Surrogate-model predictions

{"formula": "hexagonal ruthenium(10-11) deposited on hexagonal scandium monotelluride (10-13)", "xc": "ML-estimated r2SCAN+rVV10", "work of separation [J/m^2]": 3.2}
{"formula": "C15 NdMg2(111) deposited on cubic indium phosphide (110)", "xc": "ML-estimated r2SCAN+rVV10", "remark": "this method failed a lab check: work of separation", "work of separation [J/m^2]": 2}
{"formula": "orthorhombic Cu3Sn(100) deposited on cubic silicon(110)", "xc": "ML-estimated r2SCAN+rVV10", "remark": "this method failed a lab check: work of separation", "work of separation [J/m^2]": 2.3}
{"formula": "P6/mmm LaGa2(0001) on R-3m CaCN2(01-12)", "xc": "ML-estimated r2SCAN+rVV10", "remark": "this method failed a lab check: work of separation", "work of separation [J/m^2]": 1}